Predictions of a model fitted to DFT for possibly hypothetical materials.

formula; space group; system; method; result
BaCuPaS4(1 0 0); P2_1/m; -; ML-DFT-r2SCAN; valence band maximum below the vacuum level 4.68 eV
Ra3Ga2O6; I4/mmm; (213) surface; ML-DFT-r2SCAN; C adsorption energy (r2SCAN) 4.07 eV